Output of a DFT surrogate for known or invented materials:

## CsAlTe2 (I4/mcm), at 300 K
ML-r2SCAN+rVV10 results
isotopically pure lattice thermal conductivity: 1.9 W/(m K)

## CeCo7B14Mo7C2 (Cm)
ML-GGA-PBEsol results
resistivity at 300 K: 64 μΩ cm